ML-DFT (r2SCAN) predicts that Ba2BeGePd6 (R-3m) has an interband ε2 at 1.5 eV of 18.3.
ML-DFT (r2SCAN) predicts that intermetallic ScZrPt6 (P4/mmm) has an ε2 at 633 nm of 34.9.
ML-hybrid DFT (HSE06) predicts that CsKVSe2S (C2/m) has an estimated lowest direct bandgap of 2.11 eV.
ML-r2SCAN+U gives AsCuMnO4 (Cmcm) an estimated lowest direct bandgap of 1.12 eV.
ML-DFT (r2SCAN) gives AlCu2GaS2Se2 (C2) a C33 of 122 GPa.
ML-DFT (r2SCAN) gives Pd4BiTe (palladium bismuth telluride) (Imma) a highest plasma frequency ωp in any direction of 4.71 eV.
ML-DFT (r2SCAN) gives intermetallic InGa3 (R-3m) an interband ε2 at 0.75 eV of 112.
ML-DFT (r2SCAN) predicts that Th20Mn3Cr2Ag10 (P-31m) has a bulk resistivity × electron mean free path of 26.3 ×10⁻¹⁶ Ω m².
ML-DFT (r2SCAN) gives CuPuO2 (P63/mmc) (at 300 K) a ρc_v of 2.14 MJ/(m³ K).
ML-DFT (r2SCAN) gives AsB2GeTa4 (P-6m2) an estimated SOC-corrected band gap of 0.00 eV.
ML-DFT (r2SCAN) predicts that intermetallic TiV5Mn4 (P-1) has a C33 of 190 GPa.
ML-DFT (r2SCAN) gives intermetallic YTi14Sn2Mo2 (P4/mmm) a transverse speed of sound of 2.57 km s⁻¹.
ML-r2SCAN+rVV10 predicts that CrCuP2Se6 (P2_1/c) has a μ0M of 0.139 T.
ML-r2SCAN+rVV10 predicts that Ba2Y3Sb4 (barium yttrium antimonide) (P2_1/c) has an average acoustic velocity of 2.43 km s⁻¹.
ML-r2SCAN+rVV10 predicts that Ta4Te9Br8 (P42/nnm) has a mh* (DOS) of 4.1 m₀.
ML-r2SCAN+rVV10 and r2SCAN predicts that BeCdSeTe (Cc) has an effective mass of the hole polaron of 0.40 m₀.